Machine-learning estimates, not calculations

Crystal & Symmetry & Case & Theory & Remark & Result \\
\hline
α-Al2O3 & - & Ag on Al's site next to Ti on Al's site & surrogate HSE06 & - & association energy for Ag_Al(-2) + Ti_Al(0) → Ag_Al–Ti_Al(-2) 0.24 eV \\
α-quartz SiO2 & - & first-neighbour pair formed by interstitial Cu and As occupying one Si site & estimated HSE06 & shallow levels aren't counted & transition level for +1/0 relative to the VBM 3.1 eV \\
c-BN & - & Mg_B-V_N pair & ML-estimated HSE06 & - & Fermi-level-dependent binding energy at mid-gap 3.03 eV \\
4H-SiC & - & complex of a Mg_Si substitution and a copper interstitial & estimated HSE06 & - & binding energy with the Fermi level at the valence band's top 0.6 eV \\
wurtzite GaN & P63mc & Si at a site normally held by Ga adjacent to a single Cl interstitial & ML-HSE06 & - & pair binding energy (Si_Ga(+1) + Cl_i(0) → Si_Ga–Cl_i(+1)) 0.21 eV \\
wurtzite AlN & - & single P atom replacing Al in the first coordination shell of Sn at a site normally held by Al & estimated HSE06 & shallow levels aren't counted & energy of the +3/+1 transition above the valence band top 3.08 eV \\
diamond cubic Si & - & nearest-neighbor pair of interstitial oxygen and an extra, interstitial copper atom & estimated HSE06 & - & binding energy (Fermi level at mid-gap) 0.28 eV \\
rock-salt MgO & - & Sc_Mg-N_i complex & estimated HSE06 & - & binding energy in the neutral charge state 4.06 eV \\
monoclinic HfO2 & - & Cu at a site normally held by Hf with Y occupying one Hf site as its nearest neighbour & ML-predicted HSE06 & - & pair binding energy at total charge -1 0.7 eV \\
HfZrO4 & Pc & As on Hf's site next to Ga on Hf's site, an ordered alloy & estimated HSE06 & - & binding energy for E_F pinned at mid-gap 0.52 eV \\
anatase TiO2 & I41/amd & substitutional O on the Ti site in the first coordination shell of an extra Fe atom between lattice sites & ML-HSE06 & shallow levels aren't counted & ε(+3/+2) measured down from the conduction band edge 1.97 eV \\
monoclinic Ga2O3 & - & nearest-neighbour configuration of Sr at a site normally held by Ga and one Mo atom in place of a host Ga atom & surrogate HSE06 & shallow levels aren't counted & transition level above valence band (0/-1) 3.59 eV \\